amorphous Ge5Sb6Te77Se12
functional: ML-r2SCAN+rVV10
remark: a learned potential made the glass
mass density: 5.6 g/cm3